Estimated by a model fitted to DFT

{"formula": "cubic PdGa(110) on trigonal SiO₂(011̄1)", "xc": "ML-r²SCAN+rVV10", "remark": "this method failed a lab check: work of separation", "work per unit area to separate the interface into two free surfaces [J m⁻²]": 1.3}
{"formula": "rhombohedral ZrCl₂(0001) on cubic CaF₂(111)", "xc": "ML-r²SCAN+rVV10", "work per unit area to separate the interface into two free surfaces [J m⁻²]": 0.2}
{"formula": "cubic TmMg(100) on cubic K₂S(111)", "xc": "ML-r²SCAN+rVV10", "remark": "this method failed a lab check: work of separation", "work per unit area to separate the interface into two free surfaces [J m⁻²]": 0.5}
{"formula": "CuPd(110) on IrO2(101) (rutile structure)", "xc": "ML-r²SCAN+rVV10", "remark": "this method has passed no lab check, and failed one on pairs that react", "reversible work per unit area to separate the interface into two free surfaces [J m⁻²]": 2.2}
{"formula": "F-43m AlP(110) on Fm-3m RbCl(110)", "xc": "ML-r²SCAN+rVV10", "work per unit area to separate the interface into two free surfaces [J m⁻²]": 0.4}
{"formula": "cubic C(100) on orthorhombic Gd₃GaO₆(110)", "xc": "ML-r²SCAN+rVV10", "work per unit area to separate the interface into two free surfaces [J m⁻²]": 1.7}
{"formula": "trigonal SiTe₂(0001) on orthorhombic Rb₂Se₃(110)", "xc": "ML-r²SCAN+rVV10", "remark": "this method failed a lab check: work of separation", "work per unit area to separate the interface into two free surfaces [J m⁻²]": 0.3}
{"formula": "monoclinic Nb₂Se₃(101̄) on tetragonal CrO₂(110)", "xc": "ML-r²SCAN+rVV10", "work per unit area to separate the interface into two free surfaces [J m⁻²]": 0.8}
{"formula": "orthorhombic Pt₃Ge₂(001) on monoclinic HfO₂(111)", "xc": "ML-r²SCAN+rVV10", "remark": "this method failed a lab check: work of separation", "work per unit area to separate the interface into two free surfaces [J m⁻²]": 0.8}
{"formula": "cubic Fe₃O₄(100) on tetragonal Mn₃Ga(001)", "xc": "ML-r²SCAN+rVV10", "work per unit area to separate the interface into two free surfaces [J m⁻²]": 2.6}
{"formula": "hexagonal TaB₂(101̄1) on orthorhombic Zr₃AlN(001)", "xc": "ML-r²SCAN+rVV10", "work per unit area to separate the interface into two free surfaces [J m⁻²]": 3.3}
{"formula": "hexagonal ZrTe(112̄0) on orthorhombic ZrPtGe(100)", "xc": "ML-r²SCAN+rVV10", "work per unit area to separate the interface into two free surfaces [J m⁻²]": 2.2}
{"formula": "hexagonal Pt₂Ge(101̄0) on hexagonal Ru(101̄0)", "xc": "ML-r²SCAN+rVV10", "work per unit area to separate the interface into two free surfaces [J m⁻²]": 4.2}
{"formula": "tetragonal Ba₂Nb₅O₉(001) on orthorhombic OsP₂(101)", "xc": "ML-r²SCAN+rVV10", "remark": "this method failed a lab check: work of separation", "work per unit area to separate the interface into two free surfaces [J m⁻²]": 1.7}
{"formula": "hexagonal SrPd₅(0001) on orthorhombic W₂C(010)", "xc": "ML-r²SCAN+rVV10", "work per unit area to separate the interface into two free surfaces [J m⁻²]": 4.5}
{"formula": "cubic Pd(111) on rhombohedral KDyS₂(101̄4)", "xc": "ML-r²SCAN+rVV10", "remark": "this method failed a lab check: work of separation", "work per unit area to separate the interface into two free surfaces [J m⁻²]": 1.5}